Machine-learning estimates for known or invented materials (not calculations)

[ML-r²SCAN] Sc5P3 [Pnma, orthorhombic], (210) facet: γ_surf = 1.3 J/m2
[ML-HSE06] Zn2Pt3O8 [C2/m, monoclinic]: estimated bandgap energy = 2.8 eV
[ML-r²SCAN] KBaSr3MgSbTe4 [P4/nmm], (110) surface: γ_surf = 0.3 J/m2
[ML-r²SCAN] CaTi11B24 [R-3m, rhombohedral], (01-12) facet: work function = 4.0 eV
[ML-r²SCAN with HSE06 band edges] Ru/SiGe(110) interface (remark: this method failed a lab check): barrier height ΦBn = 0.6 eV
[ML-r²SCAN+rVV10] 1L GaTe supported on ZrSiSe: ideal work of separation (unrelaxed) = 0.3 J/m2
[ML-r²SCAN+rVV10] K3SbTe4 [C2/m], (111) surface: γ_surf = 0.3 J/m2
[ML-r²SCAN] largely disordered Au3Ca/a-Al2O3 stack (remark: a learned potential made the glass; this method failed a lab check): effective work function of the metal on the dielectric = 4.0 eV
[ML-r²SCAN+U] FeV(AsO4)2 [C2/m, monoclinic], (010) facet, from the bulk band edges: ionisation energy = 6.9 eV
[an ML model of a dielectric-dependent hybrid + SOC] β-(AlxGa1−x)2O3 (x = 0.375)/β-(AlxGa1−x)2O3 (x = 0.625), strained to β-Al0.5Ga1.5O3 (001) (remark: this method failed a lab check): valence band offset (β-Al0.75Ga1.25O3 relative to β-Al1.25Ga0.75O3) = 0.1 eV
[ML-r²SCAN] Sc6GaSi2 [Immm]: formation enthalpy = -0.6 eV atom⁻¹
[ML-r²SCAN] YAlAs2 [P21/c, monoclinic], (001) facet: ionisation energy = 5.0 eV